At the ML-r²SCAN+rVV10 with HSE06 band edges level, interstitial S in BiCu2SbSe2S2 (space group Pmn21) (in the growth that favours it most) (remark: further charges may be stable) shows a defect formation energy E^f for a mid-gap Fermi level of 1.74 eV.
According to an ML model of the study of a defect (r²SCAN, against HSE06's band edges, with one trapped carrier's self-interaction removed), Mg on Y's site in YTaO4 (space group P2/c) (remark: further charges may be stable) has an energy of formation of the defect with the Fermi energy at the gap centre, in the growth limit that favours it of 0.52 eV.
According to ML-r²SCAN+rVV10 with HSE06 band edges, a C substitutional on Sb in triclinic Sb2S3 (space group #2) (in the growth that favours it most) (remark: further charges may be stable) has a defect formation energy E^f for a mid-gap Fermi level of 2.58 eV.
At the ML-r²SCAN+rVV10 with HSE06 band edges level, interstitial H in CsTeSe3 (space group P21/c) (in the growth that favours it most) (remark: further charges may be stable) shows a defect formation energy E^f for a mid-gap Fermi level of 1.10 eV.